Estimates, from a fitted model

ML-estimated bulk modulus B [gigapascals]
NiB2 is 240
Na5TlS4 is 25
Ba2LaTaO6 is 130
Na2S4Se is 18
BGeH9C2 is 10
CeSi12Os4 is 180
Er0.9Dy0.1 is 44
Na2As2Pt is 38
Ba3N2 (tribarium dinitride) is 37
SiTeO4 is 54
La0.05Ti0.95 is 100
monoclinic La2Si4CN6 (P21/c, No. 14) is 160
Mg3W2Ga18 is 79
Ag2La4Se11 is 55
Hf4ZrTi3Sn3C5 is 170
tetragonal Mn3Si0.1P0.9 (I-4, No. 82) is 110